# Values estimated by a neural network for real and hypothetical materials (not simulated directly)

Within ML-r2SCAN+rVV10 with HSE06 band edges, Cr_W in ordered W₀.₈₇₅Mo₀.₁₂₅Se₂ (P6̄m2) (remark: further charges may be stable) is found to have a trap level E_t − E_v (0/1-) of 0.8 eV.